crystal, symmetry, case, theory, remark, result
Ta2N, Pbcn, (221) surface, ML-r2SCAN, -, electron work function 4.0 eV
Na2PdSe2, Cmc21, "As on Se's site, in the growth that favours it most", ML-r²SCAN with HSE06 band edges, further charges may be stable, formation energy ΔE_f with the Fermi level at the center of the bandgap 1.2 eV
Im-3m K(111) on Fdd2 Sr3P4(010), -, -, ML-r²SCAN+rVV10 with HSE06 band edges, this method failed a lab check, Schottky barrier height for electrons 0.3 eV
rhombohedral ZnPa7Br6(10-14) surface, R-3, -, ML-r2SCAN, -, surface energy σ 0.6 J/m²